Estimated by a model fitted to DFT

Within ML-estimated HSE06, an As-for-Hf substitution neighboring a Lu-for-Hf substitution in monoclinic HfO2 [P21/c, no. 14] is found to have a binding energy (As_{Hf}^+ + Lu_{Hf}^- ⇌ (As_{Hf}–Lu_{Hf})^0, energy cost of separating the pair) of 0.45 eV.

Within ML-estimated r2SCAN, S interstitial migration in Al5O12Y3 [Ia-3d, no. 230] (garnet, q = +2) is found to have a migration barrier of 1.23 eV.

C interstitial migration in O3Sc2 [Ia-3, no. 206] (bixbyite, q = +2) was studied in ML-predicted HSE06, where its migration barrier equals 1.81 eV.

Within ML-predicted HSE06, an Ag-for-Hf substitution neighboring a Ba-for-Zr substitution in HfO4Zr [Pc, no. 7] (atomically ordered alloy) is found to have a binding energy (Ag_{Hf}^- + Ba_{Zr}^0 ⇌ (Ag_{Hf}–Ba_{Zr})^-, energy cost of separating the pair) of 1.28 eV.